compound, space group, system, functional, remark, result
"InxAl1−xN (x = 0.125)/In0.0625Al0.25Ga0.6875N, (10−10) orientation, at the in-plane lattice constant of AlN", -, -, ML-HSE06 + spin-orbit coupling, -, estimated Eg(In0.0625Al0.25Ga0.6875N) 3.6 eV
Y2ZrGeTe6, C2/m, -, ML-r2SCAN+rVV10 shifted to the HSE06 gap, -, estimated onset–gap separation (E_onset − E_gap) 0.42 eV
Y2In5GaSi2, P4/mbm, -, ML-r2SCAN, -, absorptive part of the interband relative permittivity at 3 eV 15
Pd8PtIn2, C2/m, -, ML-r2SCAN, -, density of states at the Fermi level 0.7 per eV per atom
Ca3Au2, P-3m1, -, ML-r2SCAN, -, plasmonic quality factor −ε1/ε2 at 633 nm 1.3
Cu2ZrSe3, C2/m, -, ML-r2SCAN+rVV10, -, second-order elastic constant C66 24 GPa
Sr5Te4S, I4/mmm, -, ML-r2SCAN+rVV10, -, effective hole mass for density of states calculations 1.1 m_0
NiPdTe3, Pm, -, ML-r2SCAN, -, heat of formation with spin-orbit effects included -0.2 eV atom⁻¹
Na2Nb4O11, C2, -, ML-r2SCAN, -, effective hole mass for density of states calculations 5 m_0
TiSr15Sn4, C2/m, -, ML-r2SCAN, -, absorptive part of the interband relative permittivity at 2 eV 13
La6DyGa, I4/mmm, -, ML-r2SCAN, -, second-order elastic constant C33 43 GPa
Sr2AuP, Fm-3m, -, ML-r2SCANh, -, cell volume per atom 26 A^3/atom
Be2P2O7, P-1, -, ML-r2SCAN, -, E_coh 5.7 eV atom⁻¹
Ti4Co4Ni3Sn4Ru, P4, -, ML-r2SCAN, -, lowest plasmon excitation energy 17 eV
RbCoInF6, C2/c, -, ML-r2SCAN+U+rVV10, -, magnon bandwidth 0.3 meV
Ag4TiS4, I-42m, -, ML-r2SCAN+rVV10 and r2SCAN, -, binding energy of the electron polaron 21 meV
cubic SrHg(100)/orthorhombic CaAg(001), -, -, ML-r2SCAN+rVV10, -, contact potential difference Φ(SrHg) − Φ(CaAg) 0.7 eV
ScMg4Pd5, P4/mmm, -, ML-r2SCAN, -, Im(ε) at 633 nm 9
PbSe3, P21/m, -, ML-r2SCAN and r2SCAN+rVV10, -, optical polarizability 23 Å³ per formula unit
CuIn3Ti2Se8, R3m, -, ML-r2SCAN+rVV10, -, resistivity–mean free path product (ρλ) 352 ×10⁻¹⁶ Ω m²
Nb12Sn3N, Pmmm, -, ML-r2SCAN, -, spin-orbit-corrected cohesive energy E_coh 6.0 eV atom⁻¹
KTa7Mo2C9, P4/mmm, -, ML-r2SCAN, -, resistivity–mean free path product (ρλ) 18 ×10⁻¹⁶ Ω m²
Cd3Te2Se, Cc, "Mg_i, under the most favorable growth conditions for the defect", ML-r2SCAN+rVV10 with HSE06 band edges, further charges may be stable, "E_f(q = +1, EF = E_VBM) 0.9 eV"
Y3TiMg4, P4/mmm, -, ML-r2SCAN, -, lowest of the three principal unscreened plasma energies 2.0 eV